Formula & Symmetry & Theory & Formation energy [eV/atom] \\
\hline
orthorhombic Na$_{2}$Mg$_{2}$In$_{2}$SnPbSe$_{8}$ & Amm2, No. 38 & ML-r2SCAN & -0.97 \\
rhombohedral Sr$_{16}$HgZn$_{15}$O$_{48}$ & R3, No. 146 & ML-B3LYP & -1.68 \\
orthorhombic La$_{2}$Y$_{2}$Sn$_{2}$SeS & Pmm2, No. 25 & ML-r2SCAN & -1.59 \\
K2CaZnF6 & Fm-3m & ML-r2SCAN & -3.29 \\